Surrogate-model predictions

Calculations on the As_N-Li_i pair in wurtzite AlN with ML-HSE06 yield a binding energy when E_F lies at the conduction band's bottom of 0.84 eV. Calculations on a complex of N replacing an O atom and a Re atom occupying a Si site in α-quartz SiO2 with ML-HSE06 yield a pair binding energy (N_O(-1) + Re_Si(0) → N_O–Re_Si(-1)) of 0.62 eV. Calculations on the Mg_Al-P_Al pair in θ-Al2O3 with ML-predicted HSE06 yield a binding energy with the Fermi level at the valence band's top of 0.44 eV. Calculations on the Br-on-O substitution immediately neighbouring the N_O substitutional defect in polar orthorhombic HfO2 in Pca21 with ML-HSE06 yield a binding energy (positive if they attract) (Br_O(+1) + N_O(+5) → Br_O–N_O(+6)) of -0.11 eV. Calculations on C on N's site next to Mn on B's site in cubic BN with ML-predicted HSE06 yield a stabilization energy of the pair in C_N(-1) + Mn_B(+1) → C_N–Mn_B(0) of 1.52 eV. With ML-HSE06, we obtain for a complex of a single Zn atom replacing Si and the K_i defect at nearest-neighbour separation in diamond cubic Si in Fd-3m a charge-conserving binding energy for Zn_Si(0) + K_i(+1) → Zn_Si–K_i(+1) of 0.51 eV. With ML-HSE06, we obtain for P occupying one O site and one Y atom in place of a host Zn atom on neighbouring sites in crystalline InGaZnO4, with Ga and Zn ordered in rows an association energy for P_O(+5) + Y_Zn(+1) → P_O–Y_Zn(+6) of -1.68 eV. Calculations on Sc on Hf's site next to Zn on Zr's site in HfZrO4 in Pc (an ordered alloy) with ML-estimated HSE06 yield a charge-conserving binding energy for Sc_Hf(-1) + Zn_Zr(-2) → Sc_Hf–Zn_Zr(-3) of -0.2 eV. Calculations on F replacing a C atom paired with an extra, interstitial Na atom in 4H-SiC with estimated HSE06 yield a fixed-charge binding energy for F_C(+3) + Na_i(+1) → F_C–Na_i(+4) of -1.2 eV. With ML-HSE06, we obtain for the N_Si substitutional defect and Zn substituting for Si side by side in orthorhombic Si2N2O a complex binding energy, N_Si(-1) + Zn_Si(-2) → N_Si–Zn_Si(-3) of -0.72 eV. Calculations on a complex of Zr on the Si sublattice and the In-on-Si substitution at nearest-neighbour separation in β-Si3N4 with ML-predicted HSE06 yield a fixed-charge binding energy for In_Si(-1) + Zr_Si(0) → In_Si–Zr_Si(-1) of -0.08 eV. Calculations on interstitial C next to interstitial O in monoclinic ZrO2 with ML-estimated HSE06 yield a binding energy (positive if they attract) (C_i(+4) + O_i(-2) → C_i–O_i(+2)) of 2.7 eV. Calculations on interstitial Be and the Hf_La substitutional defect on neighbouring sites in hexagonal La2O3 in P-3m1 with estimated HSE06 yield a binding energy for all-neutral constituents of 0.39 eV. With ML-predicted HSE06, we obtain for the La_Ga-Li_Ga complex in β-Ga2O3 a binding energy for E_F pinned at mid-gap of 0.31 eV. Calculations on the Y-on-Ga substitution adjacent to substitutional Ba on the Ga site in zinc-blende GaAs with surrogate HSE06 yield a E_B (neutral) of 0.06 eV. Calculations on the O_i defect with the Li_i defect as its nearest neighbour in diamond-cubic Ge in Fd-3m with estimated HSE06 yield a neutral binding energy of 0.38 eV.